Estimates for ideal, clean interfaces

Calculations on a ZnSiO$_3$(100)/GdGaO$_3$(110) junction with ML-r2SCAN+rVV10 yield a work of separation of 2 J/m².
Calculations on a CuAu$_3$(100)/Sr$_2$TiO$_4$(001) junction with ML-r2SCAN+rVV10 (remark: this method failed a lab check: work of separation) yield a work of separation of 1 J/m².
With ML-r2SCAN+rVV10, we obtain for a Ti$_2$AlN(0001)/PrOI(001) junction (remark: this method failed a lab check: work of separation) a work of separation of 0.7 J/m².
With ML-r2SCAN+rVV10, we obtain for Pm-3m Ba3SnO(110) on Cmcm ZrSi2(001) a work of separation of 1.2 J/m².
Calculations on a Rh(110)/PbTi$_3$O$_7$(001) junction with ML-r2SCAN+rVV10 (remark: this method failed a lab check: work of separation) yield a work of separation of 1.7 J/m².
With ML-r2SCAN+rVV10, we obtain for a ScGe(111)/YBO$_3$(100) junction (remark: this method failed a lab check: work of separation) a work of separation of 1.5 J/m².
Calculations on rock salt-type NbC(001) covered by Zn(0001) with ML-r2SCAN+rVV10 (remark: this method has passed no lab check, and failed one on pairs that react) yield a work of separation of 1.5 J/m².
Calculations on a HfMo$_2$(100)/LuIr$_2$(100) junction with ML-r2SCAN+rVV10 yield a work of separation of 6.4 J/m².
Calculations on a PbSe(100)/K$_2$SnCl$_6$(100) junction with ML-r2SCAN+rVV10 yield a work of separation of 0.2 J/m².
With ML-r2SCAN+rVV10, we obtain for I4/m Zr5Te4(100) on Fm-3m LaN(100) (remark: this method failed a lab check: work of separation) a work of separation of 0.5 J/m².
With ML-r2SCAN+rVV10, we obtain for a ScPt$_3$(100)/YSi(001) junction a work of separation of 3.6 J/m².
Calculations on F-43m AgI(111)A on Fm-3m Be2C(111) with ML-r2SCAN+rVV10 yield a work of separation of 0.4 J/m².